## CuZn5Ca2O8 (space group P4/mmm)
ML-r2SCAN+U results
elastic constant (C13): 96 GPa

## Sn2SF2 (space group No. 12)
ML-r2SCAN+rVV10 results
elastic constant (C13): 15 GPa

## Sr8La3ScSb3Rh4 (space group No. 115)
ML-r²SCAN results
elastic constant (C13): 27 GPa

## Ag2CdInF7 (space group Imma)
ML-r2SCAN+U results
elastic constant (C13): 57 GPa

## GaAlVF6 (space group P312)
ML-r2SCAN+U and HSE06 results
elastic constant (C13): 26 GPa

## HfNbMo2 (space group No. 123)
ML-r²SCAN results
elastic constant (C13): 144 GPa

## ScRhGe (space group No. 62)
ML-r²SCAN results
elastic constant (C13): 105 GPa

## C5H8N4O4 (space group No. 9)
ML-r2SCAN+rVV10 results
elastic constant (C13): 16 GPa